compound & space group & system & theory & remark & result \\
\hline
a-In$_{26}$Si$_{34}$Te$_{26}$S$_{14}$ & - & - & ML-r2SCAN+rVV10 & a learned potential made the glass & mass density 4.6 g/cm3 \\
P6$_3$mc AlN(11-20)/P6$_3$/mmc WS$_2$(0001) heterointerface & - & - & ML-r2SCAN+rVV10 with HSE06 band edges & - & barrier height for holes going from AlN to WS$_2$ -1.2 eV \\
Mn$_2$Ga$_5$Ag$_3$S$_{11}$ & #139 & - & ML-r²SCAN & - & conduction-band effective mass 0.27 m_e \\
Cd$_3$Ni$_3$S$_4$O$_2$ & #99 & - & ML-r2SCAN+U and HSE06 & - & static dielectric constant ε$_0$ 12 \\
LaRh$_4$Ir & #65 & - & ML-r²SCAN & - & incompressibility 197 GPa \\
amorphous 71.8SiO$_2$-10.5Al$_2$O$_3$-17.7MgO (mol%) & - & - & ML-r2SCAN+rVV10 & a learned potential made the glass & mass density 2.5 g/cm3 \\
SnPtS$_3$(010) slab & #14 & from the bulk band edges & ML-r2SCAN+rVV10 & - & IP 5.4 eV \\
Mn$_6$Ga$_{12}$Cu$_3$Sb$_7$ & #12 & - & ML-r²SCAN & - & predicted bandgap energy 0.0 eV \\
P4/nmm SrTiN$_2$(001) grown on Pnma SrZrO$_3$(010) & - & - & ML-r2SCAN+rVV10 & this method failed a lab check & W$_{sep}$ 3.0 J/m^2 \\
hafnium zirconate & #19 & - & ML-r²SCAN & - & ε$_{inf}$ 4.8 \\
TiW7 & P4/mmm & (100) surface & ML-r²SCAN & - & surface formation energy 3.4 J/m^2 \\
HfPdSi & #216 & - & ML-HSE06 & - & predicted bandgap energy 1.0 eV \\
AlAs0.5Sb0.5/In0.9375Al0.0625As0.1875P0.8125 on Al0.0625Ga0.9375Sb(001) & - & - & ML-HSE06 with spin–orbit coupling & this method failed a lab check & barrier height for holes going from AlAs$_{0.5}$Sb$_{0.5}$ to In$_{0.9375}$Al$_{0.0625}$As$_{0.1875}$P$_{0.8125}$ 0.2 eV \\
a-Si$_{0.62}$Ta$_{0.31}$Zr$_{0.07}$O$_{1.216}$N$_{0.626}$ & - & - & ML-r²SCAN & a learned potential made the glass & zero-frequency dielectric constant 10 \\
Sc6BiAs2Se3 & C2/m & - & ML-HSE06 & - & predicted bandgap energy 0.0 eV \\
Ra$_2$SrScPd$_4$ & #6 & - & ML-r²SCAN & - & incompressibility 40 GPa \\